Approximate values from a learned model (not simulated directly):

ordered Al0.6875Ga0.3125Sb0.75As0.25 (P31m)
functional: ML-r²SCAN
remark: without LO-TO splitting
highest optical phonon frequency at Γ: 354 cm⁻¹

GdDySe2 (P63/mmc), neutral Se vacancy, Se-rich
functional: ML-r²SCAN
defect formation enthalpy ΔH_f: 4.75 eV

PbSi3 (P-4m2)
functional: ML-r²SCAN
bulk resistivity at room temperature: 40.2 μΩ-cm

BeMgSe2 (Pna21), 300 K
functional: ML-r²SCAN
isotopically pure lattice thermal conductivity: 16.2 W/(m K)